ML estimates.

Compound & Symmetry & Case & Method & Remark & Result \\
\hline
KTaxNb1−xO3 (x = 0.5)/Ba0.5Sr0.5Zr0.75Sn0.25O3 heterostructure grown on Sr0.5Pb0.5Zr0.25Ti0.75O3(001) & - & - & an ML model of a dielectric-dependent hybrid with spin–orbit coupling & this method failed a lab check & CBO (Ba0.5Sr0.5Zr0.75Sn0.25O3 − KTa0.5Nb0.5O3) 2.51 eV \\
amorphous Sn0.6Si0.4O2 on 4H-SiC & - & - & ML-r2SCAN with hybrid band edges & a learned potential made the glass; this method failed a lab check & CBO (Sn0.6Si0.4O2 − 4H-SiC) -0.93 eV \\
MgHgTe2 & I-42d & Li on Hg's site & ML-r2SCAN+rVV10 with HSE06 band edges & further charges may be stable & ε(0/-) − Ev 0.08 eV \\
Ti8Al3SiN10 & C2, monoclinic & - & ML-r²SCAN & - & predicted energy gap 0.00 eV \\
Ru3OsSi4 & Im-3m, cubic & - & ML-r²SCAN & - & plasma frequency ωp 6.07 eV \\
HfZn2/Si(111), with interfacial Al & - & - & ML-r²SCAN & - & interface energy per unit area 0.46 J/m^2 \\
1L-ZrS3/Rh(111) interface & - & - & ML-r2SCAN+rVV10 with HSE06 band edges & this method failed a lab check & barrier height ΦBn 0.34 eV \\
Ba15MgSn8O32 & Cm, monoclinic & Sn and Ba on each other's sites, charge: 0 & ML-r²SCAN & - & E_f (close antisite pair) 3.47 eV \\
CsAu5Ga8 & Cmmm, orthorhombic & - & ML-r2SCAN+rVV10 & - & bulk modulus K 62 GPa \\
1L-h-BN/Ni(111) interface & - & - & ML-r2SCAN+rVV10 & - & unrelaxed separation energy per unit area 0.79 J/m^2 \\
Zr6C2O3Ta & C2/m, monoclinic & (131) facet & ML-r²SCAN & - & E_vac − EF 2.88 eV \\
K2Pd(SCN)4 & P2_1/c, monoclinic & (001) facet, from the bulk band edges & ML-r²SCAN & - & VBM depth below vacuum 6.03 eV \\